monoclinic N4 Tc3 [C2/m]; ML-r²SCAN; predicted band-gap energy 0.00 eV
monoclinic As1 B2 Cd2 F20 V1 [Cm]; ML-r²SCAN; predicted band-gap energy 2.88 eV
tetragonal Hf1 Te2 Th3 [P4/mmm]; ML-r²SCAN+rVV10; predicted band-gap energy 0.00 eV
tetragonal Fe2 Se1 Te1 Ti2 [P-4m2]; ML-r²SCAN+rVV10; predicted band-gap energy 0.93 eV